Values estimated by a neural network for possibly hypothetical materials (not simulated directly)

We ran ML-DFT-r2SCAN on CaAgP (space group P63/mmc) and found that its shear modulus is 38.7 GPa.
We ran ML-r2SCAN+rVV10 with HSE06 band edges on P63/mmc InGaO3(11-20) on P42/mnm TiO2(110) and found that its valence-band edge of InGaO3 above that of TiO2 is -0.28 eV.